1. C₄H₁₄Mg₂O₁₀Te₂V₂ (P2₁/c, No. 14): ML-r²SCAN+U+rVV10 effective mass of holes in the c direction 3.7 m₀
2. CsKSe₃ (Cmc2₁, No. 36): ML-r²SCAN+rVV10 effective mass of holes in the c direction 2.00 m₀
3. MgYAgSe₃ (Cmcm, No. 63): ML-r²SCAN+rVV10 effective mass of holes in the c direction 0.82 m₀
4. Li₂Hg₂O₃ (P4₃2₁2, No. 96): ML-DFT (r2SCAN) effective mass of holes in the c direction 3.3 m₀
5. La₃CrO₆ (R-3, No. 148): ML-r²SCAN+U effective mass of holes in the c direction 10.3 m₀
6. BaSn₃S₄ (P2₁2₁2₁, No. 19): ML-r²SCAN+rVV10 effective mass of holes in the c direction 0.86 m₀
7. Ca2NCl (R-3m): ML-DFT (r2SCAN) effective mass of holes in the c direction 22.2 m₀
8. Sr₃O(CO₄) (I4/mcm, No. 140): ML-DFT (r2SCAN) effective mass of holes in the c direction 2.79 m₀
9. Sr₃GeSe₄ (Pmn2₁, No. 31): ML-r²SCAN+rVV10 effective mass of holes in the c direction 0.90 m₀
10. Cs₃AlBi₂ (Ibam, No. 72): ML-r²SCAN+rVV10 effective mass of holes in the c direction 0.61 m₀
11. Fr₂KMg₂H₇ (I4/mmm, No. 139): ML-DFT (r2SCAN) effective mass of holes in the c direction 4.2 m₀
12. BaBi₂Sc₂O₇ (P222, No. 16): ML-DFT (r2SCAN) effective mass of holes in the c direction 3.1 m₀
13. BaGeN2 (P63/mmc): ML-DFT (r2SCAN) effective mass of holes in the c direction 1.26 m₀
14. Cs₃Al(VO₄)₂ (P-3m1, No. 164): ML-DFT (r2SCAN) effective mass of holes in the c direction 4.6 m₀
15. Cs2LiScBr6 (P-3m1): ML-r²SCAN+rVV10 effective mass of holes in the c direction 1.80 m₀
16. NaCa2Cl5 (Cmcm): ML-r²SCAN+rVV10 effective mass of holes in the c direction 2.42 m₀
17. KCuF₃ (Pnma, No. 62): ML-DFT (r2SCAN) effective mass of holes in the c direction 3.3 m₀
18. Ca₂MnTe₃ (Immm, No. 71): ML-r²SCAN+rVV10 effective mass of holes in the c direction 1.22 m₀
19. Mg₅H₂N₄ (Pca2₁, No. 29): ML-r²SCAN+rVV10 effective mass of holes in the c direction 4.5 m₀
20. NaGaOS (Pmc2₁, No. 26): ML-DFT (r2SCAN) effective mass of holes in the c direction 1.89 m₀
21. K₃Na(SeO₃)₂ (P-3m1, No. 164): ML-DFT (r2SCAN) effective mass of holes in the c direction 3.5 m₀
22. Sc₂TiVO₆ (R3, No. 146): ML-r²SCAN+U effective mass of holes in the c direction 13.4 m₀
23. La₂IrPtBr₉O₂ (P-1, No. 2): ML-r²SCAN+rVV10 effective mass of holes in the c direction 2.41 m₀
24. Ag₃AuS₂ (R-3m, No. 166): ML-DFT (r2SCAN) effective mass of holes in the c direction 0.74 m₀